# Predictions of a model fitted to DFT

ML-r2SCAN+rVV10 run on Ag4Br6Ca (space group R-3c, #167), (Ag_Ca + Ca_Ag) defect complex, charge: 0 finished: energy cost of swapping two nearby atoms = 0.50 eV
ML-r2SCAN run on B3Nb2Sn (space group Cmmm, #65), (B_Nb + Nb_B) defect complex, charge: 0 finished: energy cost of swapping two nearby atoms = 6.01 eV
ML-r2SCAN run on MgCo4In (space group Im-3m), Co and Mg on each other's sites, charge: 0 finished: energy cost of swapping two nearby atoms = 0.67 eV
ML-r2SCAN+rVV10 run on Sb2Se3 (antimony selenide) (space group Pnma, #62), (Se_Sb + Sb_Se) defect complex, charge: 0 finished: energy cost of swapping two nearby atoms = 2.03 eV